ML-DFT-r2SCAN gives the point defect V_{Y}^{0} in Y4TeS5 (space group C2/m, #12) (Y-rich chemical potentials) an E_f of 7.54 eV.
ML-r²SCAN+rVV10 gives a neutral Zn vacancy in MgZn2Se3 (space group Cc) (Zn-rich) an E_f of 4.14 eV.